Estimates for ideal, clean interfaces

{"compound": "Nb3Al2C(100) (P4_132) on a BaS(100) (Fm-3m) substrate", "method": "ML-predicted r2SCAN+rVV10", "remark": "this method failed a lab check: work of separation", "work of separation [J/m2]": 1.1}
{"compound": "MnGa(001) (P4/mmm) on a FePt(101) (P4/mmm) substrate", "method": "ML-predicted r2SCAN+rVV10", "work of separation [J/m2]": 4.4}
{"compound": "Fm-3m PaAs(100) on F-43m BN(100)", "method": "ML-predicted r2SCAN+rVV10", "remark": "this method failed a lab check: work of separation", "work of separation [J/m2]": 2.3}
{"compound": "RbI(110) (Fm-3m) on a KNdS2(10-14) (R-3m) substrate", "method": "ML-predicted r2SCAN+rVV10", "work of separation [J/m2]": 0.3}
{"compound": "Ga(010) on Al-ended Ti2AlN(0001) (211 MAX structure)", "method": "ML-predicted r2SCAN+rVV10", "remark": "this method has passed no lab check, and failed one on pairs that react", "work of separation [J/m2]": 2}
{"compound": "La3TaO7(001) (Cmcm) on a CuAlSe2(110) (I-42d) substrate", "method": "ML-predicted r2SCAN+rVV10", "work of separation [J/m2]": 1.3}
{"compound": "HoTe(100) (Fm-3m) on a NdCd(100) (Pm-3m) substrate", "method": "ML-predicted r2SCAN+rVV10", "work of separation [J/m2]": 1.3}
{"compound": "CoGe(100) (C2/m) on an Yb(111) (Fm-3m) substrate", "method": "ML-predicted r2SCAN+rVV10", "work of separation [J/m2]": 2.6}
{"compound": "Fd-3m TiW(111) [bcc (111)] on Fd-3m Ge(111)", "method": "ML-predicted r2SCAN+rVV10", "remark": "this method failed a lab check: work of separation", "work of separation [J/m2]": 3.8}
{"compound": "P63/mmc Ru(10-10) on R-3m Ca2AsI(0001)", "method": "ML-predicted r2SCAN+rVV10", "remark": "this method failed a lab check: work of separation", "work of separation [J/m2]": 0.8}
{"compound": "TaNi2(001) (I4/mmm) on a CdAs2O6(10-10) (P-31m) substrate", "method": "ML-predicted r2SCAN+rVV10", "remark": "this method failed a lab check: work of separation", "work of separation [J/m2]": 3.2}
{"compound": "WC(10-10) (P-6m2) on an AlB2(10-11) (P6/mmm) substrate", "method": "ML-predicted r2SCAN+rVV10", "work of separation [J/m2]": 3.3}
{"compound": "P63/mmc Co(0001) on P42/mnm MgSb2O6(001)", "method": "ML-predicted r2SCAN+rVV10", "remark": "this method failed a lab check: work of separation", "work of separation [J/m2]": 2.9}
{"compound": "La(111) in contact with Al2O3(11−20) (corundum type)", "method": "ML-predicted r2SCAN+rVV10", "remark": "this method failed a lab check: a work of adhesion's change between two substrates", "work of separation [J/m2]": 1.6}
{"compound": "Sc5Ge3(10-10) (P6_3/mcm) on a Ti3AlN(110) (Pm-3m) substrate", "method": "ML-predicted r2SCAN+rVV10", "work of separation [J/m2]": 3.4}
{"compound": "NiAl(110) in contact with tungsten carbide-type MoC(10−11)", "method": "ML-predicted r2SCAN+rVV10", "remark": "this method has passed no lab check, and failed one on pairs that react", "work of separation [J/m2]": 3.2}
{"compound": "Pm-3m Rb3AuO(100) on Pnma BaI2(100)", "method": "ML-predicted r2SCAN+rVV10", "work of separation [J/m2]": 0.7}
{"compound": "LiH(100) (Fm-3m) on a ZnAs2(100) (P2_1/c) substrate", "method": "ML-predicted r2SCAN+rVV10", "work of separation [J/m2]": 0.5}
{"compound": "TiRu(100) (Pm-3m) on a PtS(110) (P4_2/mmc) substrate", "method": "ML-predicted r2SCAN+rVV10", "remark": "this method failed a lab check: work of separation", "work of separation [J/m2]": 4.3}
{"compound": "R-3m HgIn(01-12) on R-3m Sb2Te3(0001)", "method": "ML-predicted r2SCAN+rVV10", "remark": "this method failed a lab check: work of separation", "work of separation [J/m2]": 0.5}
{"compound": "NbAu2(11-20) (P6/mmm) on a BaTe(100) (Fm-3m) substrate", "method": "ML-predicted r2SCAN+rVV10", "remark": "this method failed a lab check: work of separation", "work of separation [J/m2]": 1.1}
{"compound": "TiB2(10-12) (P6/mmm) on a Hf(10-11) (P6_3/mmc) substrate", "method": "ML-predicted r2SCAN+rVV10", "work of separation [J/m2]": 5.4}
{"compound": "Fddd TiGe2(001) on P63mc CdSe(0001)B", "method": "ML-predicted r2SCAN+rVV10", "remark": "this method failed a lab check: work of separation", "work of separation [J/m2]": 0.9}
{"compound": "Ni3S2(01-12) (R32) on a PbTiO3(210) (P4mm) substrate", "method": "ML-predicted r2SCAN+rVV10", "remark": "this method failed a lab check: work of separation", "work of separation [J/m2]": 0.9}
{"compound": "NbPd3(112) (I4/mmm) on a Sr2B2O5(101) (P2_1/c) substrate", "method": "ML-predicted r2SCAN+rVV10", "remark": "this method failed a lab check: work of separation", "work of separation [J/m2]": 1.1}
{"compound": "R-3m Bi(01-12) on I4/mcm Ta5Ge3(110)", "method": "ML-predicted r2SCAN+rVV10", "work of separation [J/m2]": 2.1}
{"compound": "P63/mmc Cd(0001) on P63mc ZnS(0001)A", "method": "ML-predicted r2SCAN+rVV10", "remark": "this method failed a lab check: work of separation", "work of separation [J/m2]": 0.6}
{"compound": "W2C(010) (Pbcn) on a CoGa(111) (Pm-3m) substrate", "method": "ML-predicted r2SCAN+rVV10", "work of separation [J/m2]": 5.3}
{"compound": "Mo3B2(100) (P4/mbm) on an AlF3(01-12) (R-3c) substrate", "method": "ML-predicted r2SCAN+rVV10", "remark": "this method failed a lab check: work of separation", "work of separation [J/m2]": 0.8}
{"compound": "Pb(001) in contact with zircon-type ZrSiO4(101)", "method": "ML-predicted r2SCAN+rVV10", "remark": "this method failed a lab check: a work of adhesion's change between two substrates", "work of separation [J/m2]": 0.8}
{"compound": "Fe(110) (Im-3m) on a PtSn(10-11) (P6_3/mmc) substrate", "method": "ML-predicted r2SCAN+rVV10", "work of separation [J/m2]": 3.2}
{"compound": "Ti3O(10-10) (P-31c) on a NdMg2(111) (Fd-3m) substrate", "method": "ML-predicted r2SCAN+rVV10", "work of separation [J/m2]": 2.5}